1. SrNiF4 (#36), (1 1 0) surface, from the bulk band edges: ML-r²SCAN+U E_vac − E_VBM 6.71 eV
2. K3NaP2O7 (#20), (0 1 0) surface, from the bulk band edges: ML-HSE06 hybrid DFT E_vac − E_VBM 5.56 eV